A fitted model's guesses for real and hypothetical materials (not first-principles results)

At the ML-DFT (r2SCAN) level, CaInF$_5$ [C2/c, No. 15] shows a static dielectric constant ε$_0$ of 6.6. According to ML-r²SCAN+U and HSE06, KZnCrF$_6$ [Pm, No. 6] has a static dielectric constant ε$_0$ of 6.47. At the ML-DFT (r2SCAN) level, Li$_2$B$_3$ON$_3$ [Pm, No. 6] shows a static dielectric constant ε$_0$ of 7.7. At the ML-r²SCAN+U, with HSE06's ε∞ level, ZnMnF$_5$ [P$\bar{1}$, No. 2] shows a static dielectric constant ε$_0$ of 7.2. At the ML-DFT (r2SCAN) level, ZnInGaTe2S2 [P1] shows a static dielectric constant ε$_0$ of 10.6. At the ML-DFT (r2SCAN) level, SrLi4Nd2Zn6PtO13 [P4/mbm] shows a static dielectric constant ε$_0$ of 18.7. According to ML-r²SCAN+U and HSE06, Ag$_2$Sr$_3$F$_8$ [C2/m, No. 12] has a static dielectric constant ε$_0$ of 7.0. According to ML-DFT (r2SCAN), Sr(PF$_6$)F [P$\bar{1}$, No. 2] has a static dielectric constant ε$_0$ of 6.40. According to ML-DFT (r2SCAN), C$_6$H$_{12}$F$_6$N$_2$OSi [P2$_1$, No. 4] has a static dielectric constant ε$_0$ of 3.76. According to ML-DFT (r2SCAN), caesium permanganate [Pnma, No. 62] has a static dielectric constant ε$_0$ of 5.70. At the ML-DFT (r2SCAN) level, Mg$_3$Ta$_2$NiO$_9$ [P4$_1$22, No. 91] shows a static dielectric constant ε$_0$ of 12.9. According to ML-r²SCAN+U and HSE06, Li$_2$MgFe$_2$SiGe$_2$O$_{10}$ [Pna2$_1$, No. 33] has a static dielectric constant ε$_0$ of 7.6. At the ML-r²SCAN+U and HSE06 level, BaTe(SeO$_4$)$_2$ [I$\bar{4}$2m, No. 121] shows a static dielectric constant ε$_0$ of 14.1. At the ML-hybrid DFT (HSE06) level, LaNb$_3$O$_6$ [P6$_3$/mcm, No. 193] shows a static dielectric constant ε$_0$ of 13.4. According to ML-r²SCAN+U and HSE06, AgPtScO$_4$ [Imma, No. 74] has a static dielectric constant ε$_0$ of 11.9. According to ML-DFT (r2SCAN), Ca$_3$Zr$_2$O$_7$ [Cmc2$_1$, No. 36] has a static dielectric constant ε$_0$ of 24.5. At the ML-r²SCAN and r²SCAN+rVV10 level, RbSeS$_2$ [P1, No. 1] shows a static dielectric constant ε$_0$ of 6.9. At the ML-DFT (r2SCAN) level, scandium orthoborate [P2$_1$, No. 4] shows a static dielectric constant ε$_0$ of 12.2. According to ML-DFT (r2SCAN), LuCo$_3$Cr$_4$O$_{12}$ [Im$\bar{3}$, No. 204] has a static dielectric constant ε$_0$ of 21.9. At the ML-hybrid DFT (HSE06) level, Cs$_2$Mg$_2$(SO$_4$)$_3$ [P2$_1$3, No. 198] shows a static dielectric constant ε$_0$ of 6.7. According to ML-r²SCAN and r²SCAN+rVV10, Fr$_4$HgAs$_2$ [R$\bar{3}$m, No. 166] has a static dielectric constant ε$_0$ of 9.4. According to ML-r²SCAN+U and HSE06, ZnV$_4$(PO$_4$)$_6$ [P$\bar{1}$, No. 2] has a static dielectric constant ε$_0$ of 12.5. At the ML-r²SCAN and r²SCAN+rVV10 level, Pb$_4$(CO$_3$)Cl$_6$·H$_2$O [P2$_1$/m, No. 11] shows a static dielectric constant ε$_0$ of 30.6. According to ML-DFT (r2SCAN), In$_3$Ga$_{27}$Rh$_2$O$_{48}$ [P1, No. 1] has a static dielectric constant ε$_0$ of 11.7.